ML-PBEsol+U gives monoclinic Ti2Ni3GeO9 (space group Cc) an ion-clamped dielectric constant of 5.89.
ML-r2SCAN+U and HSE06 predicts that monoclinic Mn3OF5 (space group C2/m) has an ion-clamped dielectric constant of 3.01.
ML-DFT-HSE06 predicts that monoclinic Rb3Nb4AgP2O18 (space group Cc) has an ion-clamped dielectric constant of 3.82.
ML-DFT-r2SCAN gives monoclinic FeC6N6H4 (space group P2_1/c) an electronic dielectric permittivity ε_el (r2SCAN meta-GGA) of 2.81.
ML-DFT-HSE06 predicts that hexagonal RbGe3NbO9 (space group P-6c2) has an ion-clamped dielectric constant of 2.97.
ML-DFT-HSE06 gives orthorhombic Pd2SiO6 (space group Cmce) an ion-clamped dielectric constant of 6.21.
ML-DFT-r2SCAN predicts that triclinic BaZr4Ti2Ga4O19 (space group P-1) has an electronic dielectric permittivity ε_el (r2SCAN meta-GGA) of 4.22.
ML-DFT-r2SCAN gives Cs2RbAg3Bi2 (space group R-3m) an ion-clamped dielectric constant of 7.82.
ML-DFT-r2SCAN predicts that tetragonal BaCuSF (space group P4/nmm) has an ion-clamped dielectric constant of 5.07.
ML-HSEsol gives orthorhombic YMnInTe3 (space group Cmcm) an ion-clamped dielectric constant of 9.2.
ML-DFT-HSE06 predicts that pyrochlore Nd2Ti2O7 has an ion-clamped dielectric constant of 5.02.
ML-DFT-r2SCAN predicts that orthorhombic CdIn2SnO6 (space group Ibca) has an electronic dielectric permittivity ε_el (r2SCAN meta-GGA) of 4.32.